Estimates, from a fitted model

For each compound: ML-estimated bandgap [electronvolts]; ML-estimated static dielectric constant ε(0); ML-estimated Debye temperature [kelvin]
CdGa1.95Al0.05O4, 3.6 10.3 442
IPZn₂, 2.6 9.4 241
cerium molybdenum sulfide (Ce₃MoS₇), 1.6 16.5 282
rubidium cesium hydride (Rb₀.₉₉Cs₀.₀₁H), 4.8 9.2 188
rubidium ytterbium sulfide (RbYb₇S₁₁), 2.0 13.9 245
potassium holmium ruthenium oxide (K₂Ho₂Ru₃O₁₀), 0.46 20.7 400
Ba5La2Si9O26, 6.7 9.3 421
scandium holmium sulfide (ScHoS₃), 2.1 21.0 318
K3Er3Lu2Ru2O13, 1.5 14.8 364
magnesium calcium oxide (Mg₀.₂Ca₀.₈O), 6.6 11.9 664
Cu₅GeSe₇Zn, 0.9 11.6 246
cesium phosphide (Cs₃P), 1.1 13.2 108
AgGa₃P₂Se₂, 1.7 10.9 289
Cs₀.₁Li₁.₉In₂SiSe₆, 2.6 9.5 213
Lu1.95Ho0.05O3, 5.6 11.8 386
tin thallium sulfide (Sn₀.₉₇Tl₀.₀₃S₂), 2.1 13.6 224